Surrogate-model predictions for possibly hypothetical materials.

ML-DFT (r2SCAN) run on MoPd in P4/mmm finished: energy width ΔE of the hyperbolic window = 0.000 eV
ML-r²SCAN with HSE06's shift run on amorphous silicon zirconium oxynitride (Zr/(Si+Zr) = 0.28, N/(N+O) = 0.48) (remark: a learned potential made the glass; this method failed a lab check) finished: refractive index (633 nm) = 1.997
ML-DFT (r2SCAN) run on Sr3Pt3Rh in Cmcm finished: volume-specific absorption cross-section σ_abs/V of a small sphere in H₂O (700–1350 nm) = 6.05 μm²/μm³
ML-DFT (r2SCAN) run on La2Rh12Si7 in P-6 finished: reflectance (λ = 633 nm) = 56.3 %